# A fitted model's guesses for real and hypothetical materials (not simulated directly)

According to ML-r²SCAN, ordered In0.75Ga0.25 (No. 194) has a reflectivity (650 nm) of 92 %. At the ML-r2SCAN shifted to the HSE06 gap level, LaMgGa11O19 (P63mc) shows a 589 nm absorption coefficient due to k-conserving transitions of 0 per μm. At the ML-r2SCAN+rVV10 level, a La (001) coating on fluorite-structured ThO2 (110) shows an interfacial separation of 2.6 Å. According to ML-r²SCAN, LaSn2Mo2 (No. 139) has an ω_p,max of 3.7 eV. At the ML-r²SCAN level, MgFe2RuO6 (No. 146) shows a universal anisotropy index (5G_V/G_R + K_V/K_R − 6) of 0.15. At the ML-r²SCAN level, LaTi2O4 (No. 88) shows a Poisson coefficient of 0.34. According to ML-r2SCAN+rVV10, Sr2BaSb2 (P-3m1) has a Poisson coefficient of 0.31. According to ML-r²SCAN, Ba7Ti2H24Pt3O29 (No. 14) has an effective longitudinal optical phonon frequency of 43 meV.